At the ML-r2SCAN meta-GGA level, Ge₂₈P₁₄Te₁₇Se₄₁ glass (remark: a learned potential made the glass) shows a DC dielectric constant of 13.4.
At the ML-r²SCAN+rVV10 with HSE06 band edges level, ZnO(101̄0) [P6₃mc] covered by K₂MgH₄(001) [I4/mmm] shows a valence band discontinuity ΔE_v (positive if higher in K₂MgH₄) of -0.36 eV.
At the ML-r2SCAN meta-GGA level, the interface between Zn₃Co and ZrO₂ (remark: a learned potential made the glass; this method failed a lab check) shows a metal gate effective work function of 3.85 eV.
According to ML-r2SCAN meta-GGA, intermetallic Al₂Cu₃Sn (P3m1, trigonal) has an enthalpy of formation of -0.06 eV per atom.
At the ML-r²SCAN+rVV10 level, monolayer Sb2Te3 on Sb(0001) shows a rigid work of separation of 0.32 J m-2.
According to ML-r²SCAN with HSE06 band edges, an Al-on-Mg antisite defect (Al(Mg)) in MgAlO(LaO₃) (Ccc2, orthorhombic) (optimal growth conditions for forming the defect) (remark: further charges may be stable) has a midgap formation energy of -0.89 eV.
At the ML-r2SCAN meta-GGA level, the neodymium indium sulfide Nd₃InS₆ (Ama2, orthorhombic) (absolute temperature 300 K) shows a k_L (no isotope scattering) of 1.99 W/(m·K).
According to ML-r2SCAN meta-GGA, YPd3Zn2 (I4/mmm) has a predicted band gap of 0.00 eV.
At the ML-r²SCAN with HSE06's shift level, 71.8SiO₂·14.7B₂O₃·8.3Al₂O₃·5.1Y₂O₃ glass (remark: a learned potential made the glass; this method failed a lab check) shows a predicted Tauc gap of 6.88 eV.
At the ML-r²SCAN+rVV10 level, the sodium lithium lead bromide NaLiPbBr₄ (Imma, orthorhombic) shows an enthalpy of formation of -1.42 eV per atom.
According to ML-r²SCAN+D3, amorphous As30Ge29Ga18Te16Se7 (remark: a learned potential made the glass) has a formation energy of -0.09 eV per atom.
At the ML-HSE06 + SOC level, a ZnTe/In₀.₅Al₀.₅As₀.₇₅Sb₀.₂₅ heterostructure, strained to In₀.₂₅Ga₀.₇₅As (110) (remark: this method failed a lab check) shows a valence band discontinuity ΔE_v (positive if higher in ZnTe) of -0.05 eV.
At the ML-r²SCAN+rVV10 level, TcP₂WSe₂S₄ (P1̄, triclinic) shows a predicted band gap of 1.12 eV.
At the ML-r²SCAN+rVV10 level, K2NaGaI4 (Pmc21) shows a conduction-band effective mass of 0.71 m₀.
At the ML-r²SCAN+rVV10 level, the (110) surface of InAlP2 (I-42d) shows a surface formation energy of 1.00 J m-2.
At the ML-r²SCAN+rVV10 with HSE06 band edges level, the PdBi₂/1L-BiOI contact (remark: this method failed a lab check) shows an electron barrier height of -0.48 eV.
According to ML-r²SCAN+rVV10, the (001) facet of tin telluride Sn₅Te₆ (C2/m, monoclinic) has a workfunction of 4.80 eV.
According to ML-r²SCAN+rVV10 with HSE06 band edges, monolayer SnS on Tl(10-10) (remark: this method failed a lab check) has an electron barrier height of 0.66 eV.
According to ML-r2SCAN meta-GGA, the (0001) surface of BaCa2Cd (P63mc) has a surface formation energy of 0.44 J m-2.
At the ML-r²SCAN with HSE06's shift level, amorphous Ta57Zn28Nb15 oxide (remark: a learned potential made the glass; this method failed a lab check) shows a predicted Tauc gap of 4.50 eV.
At the ML-r²SCAN+rVV10 level, amorphous N38Al32Bi30 oxide (remark: a learned potential made the glass) shows a modulus of elasticity of 56 GPa.
At the ML-r2SCAN meta-GGA level, InP₃/AlN(0001) shows an areal energy density of the interface of 1.98 J m-2.
At the ML-r²SCAN with HSE06's shift level, 70.1SiO₂·15.6P₂O₅·14.3Nb₂O₅ glass (remark: a learned potential made the glass; this method failed a lab check) shows a predicted Tauc gap of 4.61 eV.
According to ML-r²SCAN+rVV10, ErMg(100) [Pm3̄m] on a CdGeAs₂(110) [I4̄2d] substrate (remark: this method failed a lab check) has an interfacial work of separation of 3.00 J m-2.
According to ML-r2SCAN meta-GGA, amorphous Ta65Sr22Ga13 oxide (remark: a learned potential made the glass) has a DC dielectric constant of 15.8.
At the ML-r2SCAN meta-GGA level, amorphous Al56La21Ta17Si6 oxide (remark: a learned potential made the glass) shows a formation energy of -3.25 eV per atom.
According to an ML model of a dielectric-dependent hybrid + SOC, a LaGa₀.₇₅Sc₀.₂₅O₃/AgTaO₃ heterostructure, strained to KNbO₃ (001) (remark: this method failed a lab check) has a valence band discontinuity ΔE_v (positive if higher in LaGa₀.₇₅Sc₀.₂₅O₃) of -0.61 eV.
At the ML-PBE0 level, a Co atom occupying a Ge lattice site (Co(Ge)) in GeO₂ (P3₁21, trigonal) (remark: further charges may be stable) shows an ε(0/-) − E_v of 2.77 eV.
According to ML-HSE06 hybrid DFT, a Mg self-interstitial (Mgᵢ) in yttrium magnesium oxide Y₂MgO₄ (Pnma, orthorhombic) (remark: further charges may be stable) has an ε(+/0) − E_v of 5.19 eV.
According to ML-HSE06 hybrid DFT, Cs₃RbCo₂Hg₂F₁₂ (P4̄m2, tetragonal) has a predicted band gap of 2.60 eV.
At the ML-r2SCAN meta-GGA level, the lithium barium americium oxide LiBaAmO₃ (P2₁/c, monoclinic) (absolute temperature 300 K) shows a k_L (no isotope scattering) of 2.18 W/(m·K).
According to ML-r2SCAN meta-GGA, Sc₄TeS₅(201) surface (C2/m, monoclinic) (from the bulk band edges) has a valence band maximum below the vacuum level of 5.91 eV.